ML estimates (not simulated directly).

a-Hf–Al–O–N (23 at.% Hf, 15.3 at.% Al, 47.5 at.% O and 14.2 at.% N); ML-r2SCAN+rVV10 (remark: a learned potential made the glass); density (d) 7.64 g cm⁻³
a-GaBiAsTe (atomic ratio Ga:Bi:As:Te = 26:9:39:26); ML-r2SCAN+rVV10 (remark: a learned potential made the glass); density (d) 5.53 g cm⁻³